# Output of a DFT surrogate for possibly hypothetical materials (not calculations)

Q: What does ML-r2SCAN give for the Mg2Er/AlN(000-1) contact?
A: The γ_int is 1.14 J/m2.

Task: estimate the ML-r²SCAN with HSE06 band edges result for Si-site Al (AlSi) in Ca4SiN4 (P2_1/c) (under the most favorable growth conditions for the defect) (remark: further charges may be stable).
Answer: formation energy with the Fermi level at midgap 0.70 eV

Q: What does ML-r²SCAN with hybrid band edges give for amorphous La0.7Sc0.3O1.29N0.14 on GaN (remark: a learned potential made the glass; this method failed a lab check)?
A: The conduction band offset (insulator relative to the semiconductor) is 1.40 eV.

Task: estimate the ML-r²SCAN and r²SCAN+rVV10 result for C23H16S (P-1).
Answer: ε∞ 3.49

Task: estimate the ML-r²SCAN with HSE06's shift result for Si-Al-O-N glass (cation ratio Si:Al = 57:43, N/(N+O) = 0.29) (remark: a learned potential made the glass; this method failed a lab check).
Answer: predicted optical band gap (Tauc) 5.50 eV

Task: estimate the ML-HSE06 + SOC result for the In0.3125Al0.6875As0.6875Sb0.3125/InAsP (93.75% P) heterojunction on InP(001) (remark: this method failed a lab check).
Answer: conduction band discontinuity ΔEc (positive if higher in the second layer) -0.62 eV

Task: estimate the ML-r²SCAN+rVV10 result for Hf-Zr-Al-O-N glass (cation ratio Hf:Zr:Al = 48:35:17, N/(N+O) = 0.06) (remark: a learned potential made the glass).
Answer: energy of formation ΔEf -3.49 eV/atom

Q: What does ML-HSE06 give for CsTeSn24Ge4Sb4 (F-43m)?
A: The E_form is 0.00 eV/atom.

Task: estimate the ML-r²SCAN+U result for URb2Br5F (Cm).
Answer: shear modulus 5.6 GPa

Task: estimate the ML-r2SCAN result for the interchange of one C atom and one Rh atom in Rh7Th6C16 (Fm-3m) (charge: 0).
Answer: energy required to interchange two atoms on nearby lattice sites 3.45 eV

Task: estimate the ML-r²SCAN+U result for AlSr2PO5 (Ima2).
Answer: shear modulus 44.7 GPa

Task: estimate the ML-HSE06 + SOC result for Zn0.625Cd0.375S0.125Se0.875/In0.25Al0.375Ga0.375As on Hg0.0625Cd0.9375S(001) (remark: this method failed a lab check).
Answer: valence band discontinuity ΔEv (positive if higher in the first layer) -0.76 eV